Machine-learning estimates, not calculations

{"formula": "monoclinic HfO2", "case": "As at a site normally held by Hf directly beside the Ag-on-Hf substitution", "xc": "ML-predicted HSE06", "remark": "shallow levels aren't counted", "(-4/-6) level measured from the valence band maximum [eV]": 5.43}
{"formula": "wurtzite AlN", "sg": "P63mc", "case": "C on Al's site next to interstitial Fe", "xc": "estimated HSE06", "remark": "shallow levels aren't counted", "-2/-3 ionization level above the VBM [eV]": 5.09}
{"formula": "bixbyite Sc2O3", "case": "Ag on Sc's site next to Al on Sc's site", "xc": "ML-predicted HSE06", "remark": "shallow levels aren't counted", "(-1/-2) level measured from the valence band maximum [eV]": 2.05}
{"formula": "bulk 2H-WS2", "case": "Zn on the W sublattice next to the S monovacancy", "xc": "ML-predicted HSE06", "remark": "shallow levels aren't counted", "(0/-1) level measured from the valence band maximum [eV]": 0.54}
{"formula": "4H-SiC", "sg": "P63mc", "case": "Al-on-Si substitution as a nearest neighbour of Ag substituting for Si", "xc": "ML-predicted HSE06", "remark": "shallow levels aren't counted", "transition level above valence band (0/-1) [eV]": 0.58}
{"formula": "β-Ga2O3", "case": "O at an interstitial site adjacent to Zn substituting for Ga", "xc": "ML-estimated HSE06", "remark": "shallow levels aren't counted", "(+2/+1) level measured from the valence band maximum [eV]": 0.46}
{"formula": "rutile TiO2", "sg": "P42/mnm", "case": "Cr_i-Mn_i complex", "xc": "ML-predicted HSE06", "remark": "shallow levels aren't counted", "transition level for +2/+1 relative to the VBM [eV]": 2.74}
{"formula": "rhombohedral LaAlO3", "case": "V_O defect and Lu on the Al sublattice on neighbouring sites", "xc": "ML-predicted HSE06", "remark": "shallow levels aren't counted", "ε(+2/+1) above the valence band maximum [eV]": 3.44}